Estimates, from a fitted model

For each compound: ML-estimated bulk modulus [GPa]; ML-estimated thermal conductivity [W m⁻¹ K⁻¹]
Be3Al1.96Mn0.04Ge6O18 (P6/mcc) 162, 7.6
intermetallic TiBi (P63/mmc) 70, 4.24
intermetallic CeRh0.4Pt0.6In5 78, 27.6
iron molybdenum terbium oxide Fe2MoTb4O12 170, 2.32
CaSbNiF 71, 9.9
intermetallic Cu3Mn 114, 56
intermetallic Mn3.77Sn0.23 119, 5.8
Ag5(VO4)Te 57, 0.59
hafnium niobium nitride Hf0.92Nb0.08N0.94 269, 37.3
ErGe3IrOs2Sb 170, 4.92
Nb3GeSe6 69, 1.72
gadolinium aluminum iron oxide GdAl0.05Fe0.95O3 188, 4.63
Co0.05Fe0.95AuS3O9 32.1, 2.32
intermetallic TiSnPd 118, 7.9
Be0.0225Zn0.96Cu0.0075Pb0.01CO3 125, 3.19
Rb4FeBr5.94Cl0.06 15.5, 0.69